Machine-learning estimates, not calculations

| formula | space group | system | theory | remark | distance of the +5/+4 level below the conduction band [eV] |
|---|---|---|---|---|---|
| HfO2 | Pca21 | Cr_i-N_i complex | ML-HSE06 | shallow levels aren't counted | 4.8 |